A fitted model's guesses:

formula  space group  functional  remark  result
UY3Rb3Se8  R-3m, no. 166  ML-r2SCAN+rVV10  -  effective mass (holes) 6.7 m0
In0.9375Al0.0625As0.9375Sb0.0625–Al0.875In0.125Sb heterointerface, pseudomorphic on InAs(001)  -  ML-HSE06 + SOC  this method failed a lab check  VBO (In0.9375Al0.0625As0.9375Sb0.0625 relative to In0.125Al0.875Sb) -0.30 eV